crystal & symmetry & system & functional & remark & result \\
\hline
LaSn$_{3}$ contact on AlGaSb$_{2}$(001) & - & - & ML-r²SCAN with HSE06 band edges & this method failed a lab check & barrier height Φ$_{Bn}$ 0.2 eV \\
SrNiGe & P6$_{3}$/mmc & (10$\bar{1}$0)-oriented surface & ML-r2SCAN & - & work function φ 3.3 eV \\
junction between InP$_{0.5625}$As$_{0.4375}$ and Al$_{0.6875}$In$_{0.3125}$As (substrate: In$_{0.5625}$Al$_{0.4375}$As(001)) & - & - & ML-HSE06 with spin–orbit coupling & this method failed a lab check & ΔE$_{c}$ (In$_{0.3125}$Al$_{0.6875}$As relative to InAs$_{0.4375}$P$_{0.5625}$) 0.7 eV \\
WO2 & P63/mmc & Ta on W's site & ML-DD-RSH-CAM & further charges may be stable & acceptor ionization energy (0/-1) 0.6 eV \\
CaFe2O4-type SrSm$_{2}$O$_{4}$ & - & - & ML-PBE0 & without LO-TO splitting & top zone-centre optical mode 611 1/cm \\
a-Ge$_{32}$S$_{7}$Te$_{61}$ & - & - & ML-r²SCAN+D3 & a learned potential made the glass & predicted E$_{g}$ (without band tails) 1.0 eV \\
Fe$_{5}$Ni$_{3}$ & Cmmm & - & ML-PBEsol with spin–orbit coupling & - & bulk resistivity at room temperature 4.4 μΩ cm \\
junction between GaSb and In$_{0.125}$Al$_{0.6875}$Ga$_{0.1875}$As$_{0.625}$Sb$_{0.375}$ (substrate: In$_{0.875}$Al$_{0.125}$As(001)) & - & - & ML-HSE06 with spin–orbit coupling & this method failed a lab check & ΔE$_{c}$ (In$_{0.125}$Al$_{0.6875}$Ga$_{0.1875}$As$_{0.625}$Sb$_{0.375}$ relative to GaSb) 0.1 eV \\